Formula, Space group, Functional, Remark, Result
amorphous As24Ge18Ga7Te51, -, ML-r2SCAN+D3, a learned potential made the glass, formation energy per atom (ΔEf) 0.03 eV atom⁻¹
amorphous Hf75Ti13Mo12 oxide, -, ML-r2SCAN with HSE06's shift, a learned potential made the glass; this method failed a lab check, estimated band gap energy by the Tauc method 3.99 eV
BeGa3ON3, "P1, triclinic", ML-r²SCAN, -, bulk modulus B0 193 GPa
Sc3FeC4 on AlN(0001), -, ML-r2SCAN with HSE06 band edges, this method failed a lab check, Schottky barrier Φn 2.36 eV
SrY3Au8, "R3m, rhombohedral", ML-r²SCAN, -, plasma frequency 3.71 eV
In0.125Al0.875As0.5625Sb0.4375/Al0.0625Ga0.9375As0.25P0.75 on GaAs(001), -, ML-HSE06 + spin-orbit coupling, this method failed a lab check, Ev(In0.125Al0.875As0.5625Sb0.4375) - Ev(Al0.0625Ga0.9375As0.25P0.75) 0.50 eV
SnIrSe, "P21/c, monoclinic", ML-r²SCAN, -, "average lattice thermal conductivity κL at 300 K without isotope scattering (Boltzmann transport equation, r2SCAN) 14.1 W/(m K)"
Ga0.7Ge0.3O1.65/GaN insulator-semiconductor interface, -, ML-r2SCAN with hybrid band edges, a learned potential made the glass; this method failed a lab check, electron injection barrier 0.59 eV
Al(001)/SnO2(110) stack, -, ML-r2SCAN+rVV10, this method failed a lab check, work of separation W_sep 1.99 J/m2
Mo2SeO7, Pmn21, ML-r2SCAN and r2SCAN+rVV10, -, static dielectric constant ε0 14.0
film of VBa on ZrO2, -, ML-r²SCAN, a learned potential made the glass; this method failed a lab check, effective work function (EWF) 3.55 eV
LaAl3Ga10TeO24, P21, ML-r²SCAN, without LO-TO splitting, highest phonon wavenumber at q = 0 (without LO–TO splitting) 858 cm^-1